Machine-learning estimates for real and hypothetical materials (not calculations).

1. Hf3Pt2CuZn3 (P-62m): ML-r²SCAN absorption of a small sphere in water (400 to 700 nm) 14.6 μm²/μm³
2. P₁₄SrZn (Pnma): ML-r²SCAN Debye temperature 346 K
3. Li₃Mg₂O₆U (P6₃/m), calculated at 300 K: ML-r2SCAN+U lattice thermal conductivity (c) 6.3 W/(m K)
4. Al₃SiY₂ (Pmm2): ML-r²SCAN reflectance (dip in reflectance) 46.5 %